# Estimates from a network trained on simulations (not first-principles results)

Zn(0001) on top of NaTaO3(010) by ML-r2SCAN+rVV10 with HSE06 band edges → Schottky barrier to the conduction band 0.45 eV
RbF3 (space group R-3m, #166) by ML-r²SCAN → heat of formation -1.49 eV atom⁻¹
Ag3CrF6 (space group R-3c, #167) by ML-r2SCAN+U → elastic shear modulus 7.1 GPa
Ca2YCd9 (space group P4/mmm) by ML-r²SCAN → bulk elastic modulus 50.3 GPa
MoRe2Y(11-20) slab (space group R3m, #160) by ML-r²SCAN → work function φ 3.90 eV
Fm-3m Al(111) on Pm-3m Ni3In(111) by ML-r2SCAN+rVV10 (remark: this method failed a lab check) → work of separation per unit area 3.50 J m-2
CaPbUS4 (space group C2, #5) by ML-HSE06 → estimated energy gap 2.32 eV
non-crystalline Ta0.42Al0.38Ge0.2Ox by ML-r2SCAN with HSE06's shift (remark: a learned potential made the glass; this method failed a lab check) → estimated optical gap E_opt from Tauc extrapolation 4.98 eV
Cu2HgTiS4 (space group C2/c) by ML-r²SCAN → ε(0) 14.9
bcc Ta, dilute Co solute by ML-r²SCAN → enthalpy of solution from the pure element 0.29 eV
amorphous As12Ge79S9 by ML-r2SCAN+rVV10 (remark: a learned potential made the glass) → ΔE_form 0.12 eV atom⁻¹
AgRhS2 (space group R-3m, #166) by ML-r²SCAN → ε(0) 12.3